Mg₆NiAu₅ [Immm] was studied in ML-r2SCAN, where its free-carrier plasma frequency equals 7.5 eV.
Within ML-r2SCAN+rVV10, hexagonal MoN (101̄0) on top of α-CaF₂ (110), lattice match 2 (remark: this method failed a lab check) is found to have an interfacial work of separation of 1.0 J m⁻².